Estimates, from a fitted model

Columns: ML-estimated volume modulus [GPa]; ML-estimated formation enthalpy per atom [eV/atom]; ML-estimated volume per atom [Å³]
InO3Sc, 181 -2.92 12.48